Machine-learning estimates, not calculations

surrogate r2SCAN+rVV10 gives P6_3/mmc TlInS2(0001) on P6_3/mmc InGaO3(0001) an interface separation energy of 0.33 J m-2.
surrogate r2SCAN+rVV10 predicts that C2/m TaTe2(20-1) on Fd-3m HfMo2(100) has an interface separation energy of 2.13 J m-2.
surrogate r2SCAN+rVV10 gives Pm-3m NbRh3(111) on Pm-3m VTc(111) an interface separation energy of 4.59 J m-2.
surrogate r2SCAN+rVV10 gives Cu3Au(111) on top of tungsten carbide-type MoC(10−10) (remark: this method has passed no lab check, and failed one on pairs that react) a work of interfacial separation per unit area of 3.3 J m-2.